Machine-learning estimates, not calculations

compound & method & remark & result \\
\hline
Sc(0001) bonded to O-terminated PtCoO2(0001) (delafossite structure) & surrogate r2SCAN+rVV10 & this method has passed no lab check, and failed one on pairs that react & work of separation (WoS) 6.4 J/m^2 \\
Ga2O3(01-12) (R-3c)/CaWO4(001) (I4_1/a) & surrogate r2SCAN+rVV10 & - & work of interfacial separation 1.6 J/m^2 \\
Fm-3m SrF2(111) on Cmcm InI(010) & surrogate r2SCAN+rVV10 & - & work of interfacial separation 0.2 J/m^2 \\
BaTe2(112) (I4/mcm)/Ca2SiO4(100) (Pnma) & surrogate r2SCAN+rVV10 & - & work of interfacial separation 1.1 J/m^2 \\